CoAl(110)–BaWO4(001) interface by ML-r2SCAN+rVV10 (remark: this method failed a lab check) -> work of separation 0.68 J/m^2
monoclinic InSiSe3 [C2/m], Se vacancy (V_Se) by ML-r2SCAN+rVV10 with HSE06 band edges (remark: further charges may be stable) -> (0/-) CTL above the VBM 1.08 eV
tetragonal Cu6GeMoS8 [P42nm] by ML-r2SCAN+rVV10 -> incompressibility 62 GPa
tetragonal MgHgSi2As4 [I-4] by ML-r2SCAN -> isotopically pure average lattice thermal conductivity at 300 K (r2SCAN, BTE) 3.7 W m-1 K-1
monoclinic zirconium ruthenium telluride (ZrRuTe4) [P21/m] by ML-r2SCAN -> estimated band gap Eg 0.00 eV
orthorhombic Ho3Sc12Ge2B7S [Cmcm], B vacancy hopping, path: the easiest by ML-r2SCAN on a learned potential's paths -> E_mig 2.66 eV
Bi(0001)–BiOCl monolayer interface by ML-r2SCAN+rVV10 -> unrelaxed interfacial cleavage energy 0.26 J/m^2
cubic intermetallic Ni6RuZn [Fm-3m] by ML-r2SCAN -> modulus of elasticity in shear 99 GPa
crystalline Hf3NbN4/a-SiO2 interface by ML-r2SCAN (remark: a learned potential made the glass) -> work of separation with slabs frozen at the interface geometry 0.56 J/m^2
amorphous B-N (24 at.% N, balance B, 1.725 g/cm3) by ML-r2SCAN+rVV10 (remark: a learned potential made the glass) -> Young's modulus E 145 GPa
Ca3La3Ga8Ge4 [P-1] by ML-r2SCAN -> estimated band gap Eg 0.00 eV
orthorhombic tin scandium yttrium sulfide (SnScYS4) [P2221], evaluated at temperature T = 300 K by ML-r2SCAN -> kL (no isotope scattering) 1.10 W m-1 K-1
As2Te3(100) [C2/m] covered by Sr2TiO4(001) [I4/mmm] by ML-r2SCAN+rVV10 with HSE06 band edges -> ΔEv (Sr2TiO4 relative to As2Te3) -0.71 eV
orthorhombic intermetallic Co5Al [Cmmm], (151) facet by an ML model of the study of adsorption in HSE06+D4 (starting from r2SCAN's structures) -> CO adsorption energy (HSE06+D4) -2.05 eV
orthorhombic B14Te6Se5S9 [P212121] by ML-r2SCAN -> isotopically pure average lattice thermal conductivity at 300 K (r2SCAN, BTE) 6.7 W m-1 K-1
monoclinic silver magnesium oxide (AgMg5O6) [C2/m], (010) facet, from the bulk band edges by ML-HSE06 -> ionization energy 5.34 eV